Approximate values: calculated results with some random noise added.

The value we adopt for the approximate DFT (r2SCAN) (0 0 1) in-plane migration barrier of iron interstitial migration in BN (P6$_{3}$/mmc, hexagonal, charge state +1, unpaired electrons: 3) is about 0.33 eV.
The approximate hybrid DFT (HSE06) functional places the pairing energy (positive if bound) for neutral defects for the magnesium–strontium complex (MgZr–SrZr) in monoclinic ZrO$_{2}$ (remark: the host may rearrange around Mg_Zr–Sr_Zr(0); the host may rearrange around Sr_Zr(0)) at about 1.10 eV.
For the change in electron Schottky barrier height of the Si$_{0.5}$Ge$_{0.5}$/amorphous Ti$_{0.50}$(Si,Ge)0.50 interface (sample 13) with Sb in place of Si at site 2 of layer 4 (neighboring atoms: 2 Ge and 2 Si), approximate r2SCAN (VASP, relaxed) yields -0.59 eV.
Turning to the fluorine–fluorine complex (FO–FO) in ordered Hf$_{0.5}$Zr$_{0.5}$O$_{2}$ (Pc, compositionally ordered alloy), the approximate hybrid DFT (HSE06) metastable E(0/-) - E$_{VBM}$ amounts to 5.6 eV.
If approximate hybrid DFT (HSE06) is used for Te substituting for As at the Al$_{0.5}$Ga$_{0.5}$As/GaAs(001) heterointerface (1.56×10¹⁴ cm⁻²), the resulting energy at the As site in bulk Al$_{0.5}$Ga$_{0.5}$As relative to the main interface site is -0.07 eV.
Going by approximate HSE06 (Ansatz, on a learned potential's structure, coarse mesh), the segregation energy per point defect for a Σ11(332) copper grain boundary with carbon occupying interstice 1 and oxygen replacing the host atom at the spacious site should be -1.4 eV.
The approximate DFT (r2SCAN) functional places the E(7+/5+) - E$_{VBM}$ for the nitrogen–silicon complex (NO–SiHf) in ordered Hf$_{0.5}$Zr$_{0.5}$O$_{2}$ (Pc, compositionally ordered alloy) (remark: N_O–Si_Hf(+7) may not be converged; N_O–Si_Hf(+5) has rearranged away from the named sites; N_O–Si_Hf(+5) may not be converged) at 0.44 eV.
In the approximate PBE0 description of F on O's site next to Si on Zn's site in wurtzite ZnO (P63mc) (remark: F_O–Si_Zn(+1) has rearranged away from the named sites; at or just beyond a band edge in HSE06), the E(3+/+) - E$_{VBM}$ is 3.1 eV.
This section concerns the bismuth–nitrogen complex (Bi$_{Si}$–N$_{i}$) in Si-I, whose pairing energy (positive if bound) for Bi$_{Si}^{+}$ + N$_{i}^{0}$ -> (Bi$_{Si}$–N$_{i}$)$^{+}$ in approximate DFT (r2SCAN) is 0.34 eV.
Note that the approximate r2SCAN+rVV10 with HSE06 band edges conduction band discontinuity ΔE$_{c}$ (positive if higher in ZnCN$_{2}$) for the ZnCN$_{2}$(110)/NaErS$_{2}$(0001) heterojunction (remark: 4f levels left out) is about -0.75 eV.
Approximate hybrid DFT (HSE06) predicts the energy at the Al site in bulk In$_{0.5}$Al$_{0.5}$As relative to the main interface site for B in place of Al, Ga or In at the interface of In0.5Al0.5As on In0.5Ga0.5As(001) (1.44×10¹⁴ per cm²) to be 0.08 eV.
Based on approximate DFT (r2SCAN), the (0 0 1) in-plane migration barrier for Al migration by the interstitial mechanism in BN (P63/mmc, hexagonal, charge +1) is estimated at 0.28 eV.
The approximate r2SCAN with HSE06 band edges data give the Schottky barrier to the valence band for Rh$_{2}$Sb on Ge(100) (remark: this method failed its lab check) as 0.1 eV.
